Machine-learning estimates, not calculations

Within ML-estimated HSE, interstitial scandium (Sc_i) diffusion in bulk 2H-WSe2 (P6_3/mmc, hexagonal) (triply positive) is found to have a migration barrier of 1.39 eV.
Cr migration by the interstitial mechanism in BN (F-43m) (zinc-blende, charge 0) was studied in surrogate HSE, where its migration barrier equals 2.05 eV.
Within ML-estimated r²SCAN, interstitial germanium (Ge_i) diffusion in rutile TiO2 (P4_2/mnm, tetragonal) (net charge 0) is found to have a migration barrier of 0.86 eV.
Within ML-predicted r²SCAN, interstitial tellurium (Te_i) diffusion in rock-salt MgO (Fm-3m, cubic) (doubly positive) is found to have a migration barrier of 1.7 eV.
Vacancy-assisted diffusion of substitutional silicon on oxygen sites in β-Ga2O3 (C2/m, monoclinic) (doubly positive) was studied in ML-HSE, where its migration barrier equals 2.5 eV.
Vacancy-assisted diffusion of substitutional barium on carbon sites in 4H-SiC (P6_3mc, hexagonal) (net charge -4) was studied in surrogate r²SCAN, where its migration barrier equals 4.55 eV.
Interstitial rhenium (Re_i) diffusion in zinc-blende AlAs (F-43m, cubic) (doubly positive) was studied in estimated r²SCAN, where its migration barrier equals 1.48 eV.
Interstitial iron (Fe_i) diffusion in θ-Al2O3 (C2/m, monoclinic) (doubly positive) was studied in estimated r²SCAN, where its migration barrier equals 0.53 eV.